Q: What does ML-DFT-r2SCAN give for Sr2Gd2Ge2Mo2C in P1, triclinic?
A: The crystal binding energy relative to isolated atoms is 4.74 eV/atom.

Task: estimate the ML-r2SCAN+rVV10 result for Nb2Zn2S6 in C2/m, monoclinic.
Answer: crystal binding energy relative to isolated atoms 4.48 eV/atom

Task: estimate the ML-DFT-r2SCAN result for Yb2GeO4(CO3) in P-1.
Answer: crystal binding energy relative to isolated atoms 5.86 eV/atom

Task: estimate the ML-DFT-r2SCAN result for Cu3Ti3C in Fd-3m, cubic.
Answer: crystal binding energy relative to isolated atoms 5.21 eV/atom

Q: What does ML-r2SCAN+rVV10 give for OsMoNbO7 in Pnma, orthorhombic?
A: The crystal binding energy relative to isolated atoms is 6.22 eV/atom.

Task: estimate the ML-DFT-r2SCAN result for Al3Ni3ZrZn2 in Amm2, orthorhombic.
Answer: crystal binding energy relative to isolated atoms 4.18 eV/atom

Q: What does ML-r2SCAN+rVV10 give for GaNbSe4 in P2/m, monoclinic?
A: The crystal binding energy relative to isolated atoms is 4.18 eV/atom.

Task: estimate the ML-r2SCAN+rVV10 result for NiCr2MnNa2Te8 in C2/m, monoclinic.
Answer: crystal binding energy relative to isolated atoms 3.20 eV/atom

Task: estimate the ML-r2SCAN+rVV10 result for Mn3SiSe5 in P2_1/c, monoclinic.
Answer: crystal binding energy relative to isolated atoms 4.00 eV/atom

Task: estimate the ML-DFT-r2SCAN result for SmIrSn3 in Amm2.
Answer: crystal binding energy relative to isolated atoms 4.73 eV/atom

Task: estimate the ML-DFT-r2SCAN result for InAg3GeO5 in Amm2, orthorhombic.
Answer: crystal binding energy relative to isolated atoms 3.94 eV/atom

Task: estimate the ML-DFT-r2SCAN result for Cu7GeS8 in F-43m, cubic.
Answer: crystal binding energy relative to isolated atoms 3.79 eV/atom

Q: What does ML-DFT-r2SCAN give for LiYMgWN4 in Pc?
A: The crystal binding energy relative to isolated atoms is 5.48 eV/atom.

Task: estimate the ML-DFT-r2SCAN result for AgNa3Sc in Pnma, orthorhombic.
Answer: crystal binding energy relative to isolated atoms 1.99 eV/atom

Task: estimate the ML-DFT-r2SCAN result for ZnAl6Nb6 in R-3m, rhombohedral.
Answer: crystal binding energy relative to isolated atoms 5.10 eV/atom

Q: What does ML-DFT-r2SCAN give for Zn5Co4Ni20C6 in Cmcm?
A: The crystal binding energy relative to isolated atoms is 4.69 eV/atom.